Estimated by a model fitted to DFT

fcc Rh(111)/monoclinic ZnSiO3(100) junction by ML-r2SCAN+rVV10 (remark: this method failed a lab check: work of separation) → interface separation energy 1.4 J m-2